# Approximate values from a learned model for possibly hypothetical materials

## amorphous Se-As-Te (9 at.% As and 7 at.% Te, balance Se)
ML-r2SCAN with HSE06's shift results
remark: a learned potential made the glass; this method failed a lab check
estimated Tauc-plot optical bandgap: 1.3 eV